Estimates for ideal, clean interfaces

bcc Cr(110)/tetragonal Zr₃Te(110); ML-estimated r2SCAN+rVV10; ideal work of separation (W_sep) 3.59 J m-2